the In$_{0.625}$Al$_{0.375}$As$_{0.9375}$Sb$_{0.0625}$/In$_{0.25}$Al$_{0.75}$As$_{0.25}$Sb$_{0.75}$ heterojunction grown on Al$_{0.625}$Ga$_{0.375}$Sb(001) was studied in ML-HSE06 + spin-orbit coupling (remark: this method failed a lab check), where its valence band offset of In$_{0.625}$Al$_{0.375}$As$_{0.9375}$Sb$_{0.0625}$ with respect to In$_{0.25}$Al$_{0.75}$As$_{0.25}$Sb$_{0.75}$ equals -0.16 eV.
Within ML-HSE06 + spin-orbit coupling, the Sn$_{0.09375}$Ge$_{0.90625}$/silicon heterojunction grown on GaAs(110) (remark: this method failed a lab check) is found to have a valence band offset of Ge$_{0.90625}$Sn$_{0.09375}$ with respect to Si of 0.81 eV.
the Hg$_{0.25}$Zn$_{0.75}$Se$_{0.625}$Te$_{0.375}$/Al$_{0.25}$Ga$_{0.75}$As$_{0.5625}$Sb$_{0.4375}$ heterojunction grown on GaAs(001) was studied in ML-HSE06 + spin-orbit coupling (remark: this method failed a lab check), where its valence band offset of Hg$_{0.25}$Zn$_{0.75}$Se$_{0.625}$Te$_{0.375}$ with respect to Al$_{0.25}$Ga$_{0.75}$As$_{0.5625}$Sb$_{0.4375}$ equals -0.49 eV.
Al0.5625Ga0.4375As/AlAs0.5Sb0.5 on InP(001) was studied in ML-HSE06 + spin-orbit coupling (remark: this method failed a lab check), where its valence band offset of Al$_{0.5625}$Ga$_{0.4375}$As with respect to AlAs$_{0.5}$Sb$_{0.5}$ equals -0.10 eV.
the GaSb$_{0.3125}$As$_{0.6875}$/In$_{0.125}$Al$_{0.8125}$Ga$_{0.0625}$As$_{0.4375}$Sb$_{0.5625}$ heterojunction grown on AlAs$_{0.5}$P$_{0.5}$(110) was studied in ML-HSE06 + spin-orbit coupling (remark: this method failed a lab check), where its valence band offset of GaAs$_{0.6875}$Sb$_{0.3125}$ with respect to In$_{0.125}$Al$_{0.8125}$Ga$_{0.0625}$As$_{0.4375}$Sb$_{0.5625}$ equals 0.08 eV.
Within ML-HSE06 + spin-orbit coupling, In0.4375Ga0.5625As0.3125P0.6875/In0.375Al0.625As0.5P0.5 on In0.277Al0.723As(110) (remark: this method failed a lab check) is found to have a valence band offset of In$_{0.4375}$Ga$_{0.5625}$As$_{0.3125}$P$_{0.6875}$ with respect to In$_{0.375}$Al$_{0.625}$As$_{0.5}$P$_{0.5}$ of 0.26 eV.
Within ML-HSE06 + spin-orbit coupling, the Ga$_{0.625}$In$_{0.375}$As/Ga$_{0.0625}$In$_{0.9375}$As heterojunction grown on InP(110) (remark: this method failed a lab check) is found to have a valence band offset of In$_{0.375}$Ga$_{0.625}$As with respect to In$_{0.9375}$Ga$_{0.0625}$As of -0.14 eV.
Within ML-HSE06 + spin-orbit coupling, the In$_{0.3125}$Ga$_{0.6875}$As$_{0.75}$Sb$_{0.25}$/MgSe$_{0.625}$S$_{0.375}$ heterojunction grown on Zn$_{0.625}$Cd$_{0.375}$Se(001) (remark: this method failed a lab check) is found to have a valence band offset of In$_{0.3125}$Ga$_{0.6875}$As$_{0.75}$Sb$_{0.25}$ with respect to MgS$_{0.375}$Se$_{0.625}$ of 2.31 eV.
In0.75Ga0.25As/In0.5Ga0.5As0.1875P0.8125 on InAs(110) was studied in ML-HSE06 + spin-orbit coupling (remark: this method failed a lab check), where its valence band offset of In$_{0.75}$Ga$_{0.25}$As with respect to In$_{0.5}$Ga$_{0.5}$As$_{0.1875}$P$_{0.8125}$ equals 0.08 eV.
Within ML-HSE06 + spin-orbit coupling, In0.375Al0.625Sb/In0.4375Al0.5625As0.125Sb0.875 on Al0.4375Ga0.5625As(001) (remark: this method failed a lab check) is found to have a valence band offset of In$_{0.375}$Al$_{0.625}$Sb with respect to In$_{0.4375}$Al$_{0.5625}$As$_{0.125}$Sb$_{0.875}$ of 0.08 eV.
Within ML-HSE06 + spin-orbit coupling, the Ga$_{0.5}$Al$_{0.5}$Sb/MgS$_{0.1875}$Se$_{0.3125}$Te$_{0.5}$ heterojunction grown on AlAs$_{0.125}$Sb$_{0.875}$(110) (remark: this method failed a lab check) is found to have a valence band offset of Al$_{0.5}$Ga$_{0.5}$Sb with respect to MgS$_{0.1875}$Se$_{0.3125}$Te$_{0.5}$ of 1.75 eV.
the Al$_{0.1875}$In$_{0.8125}$P/In$_{0.5625}$Al$_{0.375}$Ga$_{0.0625}$P heterojunction grown on InP(110) was studied in ML-HSE06 + spin-orbit coupling (remark: this method failed a lab check), where its valence band offset of In$_{0.8125}$Al$_{0.1875}$P with respect to In$_{0.5625}$Al$_{0.375}$Ga$_{0.0625}$P equals -0.01 eV.
Ge0.875Sn0.125/In0.4375Ga0.5625As0.3125P0.6875 on GaAs(001) was studied in ML-HSE06 + spin-orbit coupling (remark: this method failed a lab check), where its valence band offset of Ge$_{0.875}$Sn$_{0.125}$ with respect to In$_{0.4375}$Ga$_{0.5625}$As$_{0.3125}$P$_{0.6875}$ equals 1.04 eV.
Within ML-HSE06 + spin-orbit coupling, CdSe0.3125Te0.6875/InSb on CdTe(110) (remark: this method failed a lab check) is found to have a valence band offset of CdSe$_{0.3125}$Te$_{0.6875}$ with respect to InSb of -0.83 eV.
Within ML-HSE06 + spin-orbit coupling, the Zn$_{0.1875}$Cd$_{0.3125}$Mg$_{0.5}$S/Al$_{0.0625}$Ga$_{0.9375}$P$_{0.875}$Sb$_{0.125}$ heterojunction grown on Ge(110) (remark: this method failed a lab check) is found to have a valence band offset of Zn$_{0.1875}$Cd$_{0.3125}$Mg$_{0.5}$S with respect to Al$_{0.0625}$Ga$_{0.9375}$P$_{0.875}$Sb$_{0.125}$ of -1.92 eV.
Within ML-HSE06 + spin-orbit coupling, the Ga$_{0.8125}$Al$_{0.1875}$N/Zn$_{0.875}$Cd$_{0.125}$O heterojunction grown on GaN(0001) (remark: this method failed a lab check) is found to have a valence band offset of Al$_{0.1875}$Ga$_{0.8125}$N with respect to Cd$_{0.125}$Zn$_{0.875}$O of -0.30 eV.